Estimated by a model fitted to DFT

At the ML-estimated r2SCAN+rVV10 level, MgH2(100) on a cubic GaN(100) substrate shows an interface separation energy of 3.18 J m-2.

According to ML-estimated r2SCAN+rVV10, ScSe(100) on a Ho2O3(100) substrate (remark: this method failed a lab check: work of separation) has an interface separation energy of 0.98 J m-2.

At the ML-estimated r2SCAN+rVV10 level, P-3m1 Ge2Sb2Te5(0001) on Fm-3m Li2O(111) shows an interface separation energy of 0.27 J m-2.

According to ML-estimated r2SCAN+rVV10, Cu3Au(111) deposited on C49-structured HfSi2(111) (remark: this method has passed no lab check, and failed one on pairs that react) has a work of interfacial separation per unit area of 2.67 J m-2.

At the ML-estimated r2SCAN+rVV10 level, LiF(100) on a CdF2(110) substrate shows an interface separation energy of 0.66 J m-2.

According to ML-estimated r2SCAN+rVV10, Ag(110) on a Si3Ge(210) [diamond structure (310)] substrate (remark: this method failed a lab check: work of separation) has an interface separation energy of 1.86 J m-2.

At the ML-estimated r2SCAN+rVV10 level, PtO2(010) on a BaHBr(001) substrate shows an interface separation energy of 0.95 J m-2.

According to ML-estimated r2SCAN+rVV10, ErMg(100) on a La2Zr2O7(110) substrate (remark: this method failed a lab check: work of separation) has an interface separation energy of 1.39 J m-2.

At the ML-estimated r2SCAN+rVV10 level, HfH2(101) on a BiS2(110) substrate (remark: this method failed a lab check: work of separation) shows an interface separation energy of 1.56 J m-2.

According to ML-estimated r2SCAN+rVV10, Ti3Al(0001) on a LaNi2(111) substrate has an interface separation energy of 2.76 J m-2.

At the ML-estimated r2SCAN+rVV10 level, P-3m1 BaMg2As2(10-11) on P4mm BaTiO3(100) shows an interface separation energy of 0.98 J m-2.

At the ML-estimated r2SCAN+rVV10 level, RbHoSe2(10-14) on a Te2O5(10-1) substrate shows an interface separation energy of 0.95 J m-2.

At the ML-estimated r2SCAN+rVV10 level, Fe(110) deposited on K2NiF4-structured Sr2TiO4(001) (remark: this method failed a lab check: a work of adhesion's change between two substrates) shows a work of interfacial separation per unit area of 1.12 J m-2.

At the ML-estimated r2SCAN+rVV10 level, IrO2(100) on a BaCeO3(001) substrate (remark: this method failed a lab check: work of separation) shows an interface separation energy of 2.06 J m-2.

According to ML-estimated r2SCAN+rVV10, Pnnm CaBr2(010) on Pnma BaCl2(100) has an interface separation energy of 0.51 J m-2.

At the ML-estimated r2SCAN+rVV10 level, Sc3InN(110) on a Mo5Si3(100) substrate shows an interface separation energy of 3.02 J m-2.

At the ML-estimated r2SCAN+rVV10 level, MnGa(001) on a Hf2Ge(101) substrate shows an interface separation energy of 3.24 J m-2.

At the ML-estimated r2SCAN+rVV10 level, NaBr(110) on a PbS(110) substrate shows an interface separation energy of 0.71 J m-2.

At the ML-estimated r2SCAN+rVV10 level, Hf3AlN(010) on a CuInSe2(101) substrate (remark: this method failed a lab check: work of separation) shows an interface separation energy of 3.07 J m-2.

According to ML-estimated r2SCAN+rVV10, Zr(10-11) on an YPt3(110) substrate has an interface separation energy of 5.47 J m-2.

According to ML-estimated r2SCAN+rVV10, Ce(111) deposited on B-terminated rhombohedral MoB2-structured MoB2(0001) (remark: this method has passed no lab check, and failed one on pairs that react) has a work of interfacial separation per unit area of 4.16 J m-2.

At the ML-estimated r2SCAN+rVV10 level, Pm-3m YAg(110) on Pmc21 AlGaN2(100) [wurtzite (11-20)] (remark: this method failed a lab check: work of separation) shows an interface separation energy of 2.06 J m-2.

According to ML-estimated r2SCAN+rVV10, cubic TaN(100) on a LiF(100) substrate (remark: this method failed a lab check: work of separation) has an interface separation energy of 0.57 J m-2.

At the ML-estimated r2SCAN+rVV10 level, TiSb2(110) on a CdAs2(110) substrate (remark: this method failed a lab check: work of separation) shows an interface separation energy of 0.95 J m-2.